Machine-learning estimates, not calculations

Formula, Theory, Remark, Work per unit area to separate the interface into two free surfaces [J/m²]
Amm2 KNbO3(100) on P4/nmm SrTiN2(001), ML-r²SCAN+rVV10, -, 0.57
hexagonal YB2(11-20) grown on double perovskite Ca3WO6(010), ML-r²SCAN+rVV10, this method failed a lab check: work of separation, 2.41
CrSi2-type TaGe2(10-10) grown on cubic TlBr(110), ML-r²SCAN+rVV10, this method failed a lab check: work of separation, 1.15
P63/mmc Co(10-10) on P63/mcm Zr5Si3(10-11), ML-r²SCAN+rVV10, -, 3.85
cubic MgPd(100) grown on cubic FeRh(100), ML-r²SCAN+rVV10, -, 3.62
t-HfO2(100) grown on rhombohedral MgPdF6(01-12), ML-r²SCAN+rVV10, -, 0.9
hexagonal ZrB2(0001) grown on orthorhombic perovskite BaTiO3(010), ML-r²SCAN+rVV10, this method failed a lab check: work of separation, 2.44
P63/m Ti3Se4(10-10) on P-6m2 LiPd(0001), ML-r²SCAN+rVV10, -, 1.69
CsCl-type YAg(110) grown on A15 W(110), ML-r²SCAN+rVV10, -, 3.46
cubic ZnAl2O4(110) grown on monoclinic BiScO3(010), ML-r²SCAN+rVV10, -, 2.23
Fm-3m Pt(100) on Fddd SrN6(001), ML-r²SCAN+rVV10, this method failed a lab check: work of separation, 0.95
tetragonal Mo2B(001) grown on cubic SrTl(100), ML-r²SCAN+rVV10, -, 2.85
rhombohedral Ti2O3(11-20) grown on tetragonal AgYTe2(101), ML-r²SCAN+rVV10, this method failed a lab check: work of separation, 0.84
Fd-3m ZrW2(110) on R-3 Y6WO12(10-11), ML-r²SCAN+rVV10, this method failed a lab check: work of separation, 2.25
orthorhombic BeSiN2(100) grown on orthorhombic Si2N2O(100), ML-r²SCAN+rVV10, -, 3.87
loellingite FeAs2(001) grown on cubic BeSe(110), ML-r²SCAN+rVV10, -, 0.85